Estimated by a model fitted to DFT

crystal & space group & case & method & remark & result \\
\hline
4H-SiC & - & Mn atom occupying a Si site next to substitutional P on the C sublattice & ML-HSE06 & shallow levels aren't counted & transition level above valence band (+2/+1) 0.51 eV \\
monoclinic HfO2 & - & substitutional N on the O sublattice next to a N atom at an interstitial site & ML-HSE06 & shallow levels aren't counted & ε(-2/-4) referenced to the valence band edge 4 eV \\
corundum (Al2O3) & - & substitutional P on the O site adjacent to substitutional Cl on the O site & ML-HSE06 & shallow levels aren't counted & energy of the 0/-2 transition above the valence band top 7.96 eV \\
alpha-quartz SiO2 & P3221 & complex of a Nb atom occupying a Si site and interstitial H & estimated HSE06 & shallow levels aren't counted & E(+1/0) − E_VBM 3.51 eV \\
wurtzite GaN & - & substitutional Re on the Ga site directly beside La occupying one Ga site & surrogate HSE06 & shallow levels aren't counted & +1/0 level, VBM-referenced 2.52 eV \\
wurtzite AlN & - & Ga atom occupying an Al site next to interstitial O & surrogate HSE06 & shallow levels aren't counted & ε(+1/0) − E_V 0.5 eV \\
β-Ga2O3 & - & interstitial Fe atom and Cl on the O sublattice on neighbouring sites & ML-predicted HSE06 & shallow levels aren't counted & position of the +2/+1 level above the VBM 3.25 eV \\
cubic BN & - & Cd on B's site next to La on B's site & ML-HSE06 & shallow levels aren't counted & ε(+2/+1) above the valence band maximum 0.2 eV \\